compound  space group  functional  remark  result
La3Se4  I-43d  ML-r2SCAN+rVV10  without LO-TO splitting  top optical phonon 164 cm⁻¹
Si1−xGex (x = 0.6875)/Al0.5Ga0.5As0.4375P0.5625 (substrate: Si0.5Ge0.5(110))  -  ML-HSE06 + spin-orbit coupling  this method failed a lab check  hole barrier from the first layer into the second 0.9 eV
N2H2O4·2H2O  P21/c, No. 14  ML-r2SCAN+rVV10  -  hole mass 14 m_e
K3H2Cl3  C2/m  ML-r2SCAN+rVV10  -  hole mass 7 m_e